Machine-learning estimates, not calculations

crystal & symmetry & case & functional & migration barrier [eV] \\
\hline
cubic silicon carbide (SiC) & F$\bar{4}$3m & V$_\text{C}$-mediated F$_\text{C}$ diffusion, 3C, singly positive & ML-predicted r2SCAN & 4.43 \\